Approximate values from a learned model for materials that may not exist (not calculations):

Calculations on NaLi2Bi3Se3O3 in R-3m with ML-r²SCAN+rVV10 yield an enthalpy of formation of -1.22 eV per atom.
Calculations on Fm-3m Rh(111) on Fd-3m MgCu2(100) with ML-r²SCAN+rVV10 (remark: this method failed a lab check) yield a work per unit area to separate the interface into two free surfaces of 3.81 J/m2.
With ML-r²SCAN+rVV10 with HSE06 band edges, we obtain for a hexagonal AuSn(10-10)/rock-salt KF(100) Schottky contact (remark: this method failed a lab check) an n-type SBH of 3.64 eV.
Calculations on La2Sn2O5 in P2/c with ML-HSE06 yield an εs of 18.1.
Calculations on a Ta5Sb4/SiGe(001) Schottky junction with ML-r2SCAN yield an areal energy density of the interface of 1.04 J/m2.
Calculations on TlAl3Te6 in Pm with ML-r2SCAN yield an estimated E_gap of 0.88 eV.
With ML-r2SCAN, we obtain for Co alloyed with Hg (T = 850 K) a free energy change per solute atom on segregation from the bulk to grain boundaries of -0.69 eV.
With ML-r²SCAN+rVV10, we obtain for amorphous Si25.1Pb12.4O62.5 (remark: a learned potential made the glass) a Young's modulus of 45.8 GPa.
Calculations on L12 CuAu3(110) on rhombohedral BiAlO3(11-20) with ML-r²SCAN+rVV10 (remark: this method failed a lab check) yield a work per unit area to separate the interface into two free surfaces of 1.45 J/m2.
With ML-r²SCAN+rVV10, we obtain for TaPtTe4 (2L) (remark: this method failed a lab check) an energy per unit area required to separate the layers of 0.368 J/m2.
Calculations on Tl2LaCr2HfSe8 in C2/m with ML-r2SCAN yield an estimated E_gap of 0.00 eV.
With ML-r²SCAN+U, we obtain for Li2ScCrO4 in C2/m an estimated E_gap of 3.38 eV.